Machine-learning estimates, not calculations

Crystal; Theory; Work per unit area to separate the interface into two free surfaces [J m-2]
IrO₂ (101) deposited on HfRu (111); ML-estimated r2SCAN+rVV10; 4.1